amorphous B82Ag12Si6 oxide by ML-r2SCAN meta-GGA (remark: a learned potential made the glass) => zero-frequency dielectric constant 4.7
amorphous 50Ga2O3·35.2P2O5·14.8HfO2 by ML-r2SCAN meta-GGA (remark: a learned potential made the glass) => zero-frequency dielectric constant 8